Estimates for ideal, clean interfaces

According to ML-predicted r²SCAN+rVV10, tetragonal Si₃Ge (110) [diamond structure (100)]/tetragonal SnO (001) has a W_sep of 0.96 J/m².
At the ML-predicted r²SCAN+rVV10 level, AuCu3-type TmIn₃ (111)/α-W (110) shows a W_sep of 3.24 J/m².
At the ML-predicted r²SCAN+rVV10 level, cubic K₂PdCl₆ (110)/tetragonal AlInP₂ (112) [zincblende (110)] shows a W_sep of 0.64 J/m².
At the ML-predicted r²SCAN+rVV10 level, cubic YPt₃ (100)/cubic BaSe (100) (remark: this method failed a lab check: work of separation) shows a W_sep of 1.39 J/m².
According to ML-predicted r²SCAN+rVV10, fcc Pd (111)/tetragonal Nb₃B₂ (111) has a W_sep of 4.95 J/m².
At the ML-predicted r²SCAN+rVV10 level, Pmmn Cu3Sn(001) on Pm-3m TbHg(100) shows a W_sep of 2.52 J/m².
At the ML-predicted r²SCAN+rVV10 level, WC-type ZrTe (10-10)/wurtzite-stannite Cu₂ZnSiS₄ (010) (remark: this method failed a lab check: work of separation) shows a W_sep of 0.31 J/m².
According to ML-predicted r²SCAN+rVV10, fcc Cu (111)/rhombohedral KBrO₃ (11-20) (remark: this method failed a lab check: work of separation) has a W_sep of 0.7 J/m².
According to ML-predicted r²SCAN+rVV10, 413 MAX phase AlTi₄N₃ (0001)/hexagonal Dy (10-10) has a W_sep of 2.88 J/m².
At the ML-predicted r²SCAN+rVV10 level, Pm-3m VTc(100) on I4/mcm Fe2B(101) shows a W_sep of 4.92 J/m².
At the ML-predicted r²SCAN+rVV10 level, bcc Ra (100)/cubic Y₂Ti₂O₇ (100) (remark: this method failed a lab check: work of separation) shows a W_sep of 1.12 J/m².
According to ML-predicted r²SCAN+rVV10, cubic Fe (110)/trigonal Si₃N₄ (10-10) (remark: this method failed a lab check: work of separation) has a W_sep of 2.8 J/m².
According to ML-predicted r²SCAN+rVV10, cubic LaPb₃ (110)/L21 Co₂FeAl (110) has a W_sep of 2.19 J/m².
According to ML-predicted r²SCAN+rVV10, cubic LaPd₃ (110)/tetragonal Ti₅Se₄ (110) has a W_sep of 1.8 J/m².
At the ML-predicted r²SCAN+rVV10 level, Cmcm VB(010) on Cmcm CaTi2O4(010) shows a W_sep of 3.3 J/m².
At the ML-predicted r²SCAN+rVV10 level, cubic HoTl (100)/cubic Nb₃Pt (111) shows a W_sep of 3.63 J/m².
According to ML-predicted r²SCAN+rVV10, Ir (111) in contact with Co2Si-structured Ni₂Si (101) (remark: this method has passed no lab check, and failed one on pairs that react) has a W_sep of 4.64 J/m².
According to ML-predicted r²SCAN+rVV10, Im-3m Ta(110) on P63/mmc Ta2GaC(0001) has a W_sep of 5.75 J/m².
According to ML-predicted r²SCAN+rVV10, NaCl-type HoS (100)/antifluorite Ir₂P (110) has a W_sep of 2.44 J/m².
At the ML-predicted r²SCAN+rVV10 level, tetragonal Nb₃B₂ (100)/zircon-type ZrSiO₄ (100) (remark: this method failed a lab check: work of separation) shows a W_sep of 2.15 J/m².
At the ML-predicted r²SCAN+rVV10 level, cubic RbH (110)/cubic LuNiSb (110) shows a W_sep of 1.27 J/m².
According to ML-predicted r²SCAN+rVV10, hexagonal WSe₂ (0001)/orthorhombic LaInO₃ (100) has a W_sep of 0.43 J/m².
According to ML-predicted r²SCAN+rVV10, tetragonal Cs₂HgO₂ (001)/tetragonal Ba₂SnO₄ (001) has a W_sep of 0.53 J/m².
According to ML-predicted r²SCAN+rVV10, hcp Lu (10-10)/orthorhombic Ag₂BaSnSe₄ (010) (remark: this method failed a lab check: work of separation) has a W_sep of 2.32 J/m².